Estimated by a model fitted to DFT

Task: estimate the ML-estimated r2SCAN+rVV10 result for BaMg2Bi2 (0001) on SeO2 (100).
Answer: work of separation 0.88 J/m²

Task: estimate the ML-estimated r2SCAN+rVV10 result for the Rh (111)/B-terminated YB2 (0001) interface (remark: this method has passed no lab check, and failed one on pairs that react).
Answer: work of separation 5.91 J/m²

Task: estimate the ML-estimated r2SCAN+rVV10 result for KCl (110) on BeO (11-20).
Answer: work of separation 0.29 J/m²

Task: estimate the ML-estimated r2SCAN+rVV10 result for YSi (111) on Pt2Si (101).
Answer: work of separation 2.92 J/m²

Task: estimate the ML-estimated r2SCAN+rVV10 result for Pd3Sn (100) on PaAs2 (001).
Answer: work of separation 3.06 J/m²

Task: estimate the ML-estimated r2SCAN+rVV10 result for P63/mcm Zr5Si3(10-10) on Cmcm ScGe(111).
Answer: work of separation 2.96 J/m²

Q: What does ML-estimated r2SCAN+rVV10 give for Pd3Sn (100) on Te (10-10) (remark: this method failed a lab check: work of separation)?
A: The work of separation is 2.2 J/m².

Q: What does ML-estimated r2SCAN+rVV10 give for F-43m AlSb(100) on I-42m Cu2CdSiTe4(001)?
A: The work of separation is 1.52 J/m².

Q: What does ML-estimated r2SCAN+rVV10 give for the K (110)/MoN (10−10) interface (remark: this method has passed no lab check, and failed one on pairs that react)?
A: The work of separation is 1.04 J/m².

Q: What does ML-estimated r2SCAN+rVV10 give for Fm-3m Ir(110) on Fm-3m PbTe(100) (remark: this method failed a lab check: work of separation)?
A: The work of separation is 2.41 J/m².

Task: estimate the ML-estimated r2SCAN+rVV10 result for Nd (0001) on NdCd (111).
Answer: work of separation 1.88 J/m²

Q: What does ML-estimated r2SCAN+rVV10 give for Zn(0001) on MoN(0001) (δ-MoN structure) (remark: this method has passed no lab check, and failed one on pairs that react)?
A: The work of separation is 1.97 J/m².

Q: What does ML-estimated r2SCAN+rVV10 give for Rh (100) on ZnWO4 (010) (remark: this method failed a lab check: work of separation)?
A: The work of separation is 1.19 J/m².

Task: estimate the ML-estimated r2SCAN+rVV10 result for MgO2H2 (0001) on Nb2O5 (100).
Answer: work of separation 0.49 J/m²

Task: estimate the ML-estimated r2SCAN+rVV10 result for Pm-3m LaZn(110) on Fm-3m Cu(100).
Answer: work of separation 2.61 J/m²

Task: estimate the ML-estimated r2SCAN+rVV10 result for Ta (110) on fcc Co (111).
Answer: work of separation 4.92 J/m²

Q: What does ML-estimated r2SCAN+rVV10 give for Ru (0001) on RbSmSe2 (0001) (remark: this method failed a lab check: work of separation)?
A: The work of separation is 0.48 J/m².

Task: estimate the ML-estimated r2SCAN+rVV10 result for Zr3Si (100) on Mo3Si (100).
Answer: work of separation 3.99 J/m²

Q: What does ML-estimated r2SCAN+rVV10 give for MgCu2 (111) on Nb3Au (111)?
A: The work of separation is 3.59 J/m².

Task: estimate the ML-estimated r2SCAN+rVV10 result for CuInTe2 (110) on YF3 (010).
Answer: work of separation 0.33 J/m²

Q: What does ML-estimated r2SCAN+rVV10 give for Cd(0001) on MgF2(101) (rutile structure) (remark: this method failed a lab check: a work of adhesion's change between two substrates)?
A: The work of separation is 0.3 J/m².

Q: What does ML-estimated r2SCAN+rVV10 give for Mo2C (010) on CrB4 (001)?
A: The work of separation is 5.58 J/m².

Q: What does ML-estimated r2SCAN+rVV10 give for hexagonal NbN (10-10) on Cs2S (101) (remark: this method failed a lab check: work of separation)?
A: The work of separation is 0.56 J/m².

Q: What does ML-estimated r2SCAN+rVV10 give for Nb3Au (100) on HfTe3 (001)?
A: The work of separation is 2.17 J/m².

Task: estimate the ML-estimated r2SCAN+rVV10 result for Ti3AlC2 (0001) on AlN (0001)B (remark: this method failed a lab check: work of separation).
Answer: work of separation 4.7 J/m²

Q: What does ML-estimated r2SCAN+rVV10 give for P63/mmc BN(0001) on Fm-3m Xe(111)?
A: The work of separation is 0.17 J/m².

Q: What does ML-estimated r2SCAN+rVV10 give for R-3m RbSmO2(10-14) on P-3m1 La2O3(0001)?
A: The work of separation is 0.88 J/m².

Q: What does ML-estimated r2SCAN+rVV10 give for IrSi (010) on MoP (10-11)?
A: The work of separation is 3.52 J/m².

Task: estimate the ML-estimated r2SCAN+rVV10 result for P-62m TaN(11-20) on I4/mmm Pa(110).
Answer: work of separation 4.4 J/m²

Task: estimate the ML-estimated r2SCAN+rVV10 result for Al (111) on tetragonal GeO2 (110) (remark: this method failed a lab check: work of separation).
Answer: work of separation 1.29 J/m²

Task: estimate the ML-estimated r2SCAN+rVV10 result for Sn (110) on LaSeF (10-10) (remark: this method failed a lab check: work of separation).
Answer: work of separation 0.47 J/m²

Task: estimate the ML-estimated r2SCAN+rVV10 result for P4/nmm ZrSiSe(001) on Cmcm CrB(111).
Answer: work of separation 0.91 J/m²